Machine-learning estimates, not calculations

film of MoSi2-type TaNi2(112) on hexagonal WC(10-10) by surrogate r2SCAN+rVV10 -> W_sep 5.17 J/m²
film of TaN(10-10) (P-62m) on trigonal V6C5(0001) by surrogate r2SCAN+rVV10 -> W_sep 4.81 J/m²
P63/mmc AlTi4N3(0001) on Pm-3m FeNi3(110) by surrogate r2SCAN+rVV10 -> W_sep 5.17 J/m²
film of bcc Na(100) on hexagonal Pd2Si(11-21) by surrogate r2SCAN+rVV10 -> W_sep 1.44 J/m²
film of hexagonal Na3P(0001) on monoclinic In2Ge2O7(010) by surrogate r2SCAN+rVV10 -> W_sep 1.96 J/m²
NiAl(110) on a RuO2(110) substrate by surrogate r2SCAN+rVV10 (remark: this method has passed no lab check, and failed one on pairs that react) -> W_sep 2.78 J/m²
film of hexagonal Ru(10-10) on orthorhombic ScSi(010) by surrogate r2SCAN+rVV10 -> W_sep 3.8 J/m²
Pnma Nb2C(201) on R32 Ni3Se2(10-11) by surrogate r2SCAN+rVV10 -> W_sep 2.81 J/m²